- Ag6Mo2IrSF13 (#10): ML-r²SCAN B_0 48 GPa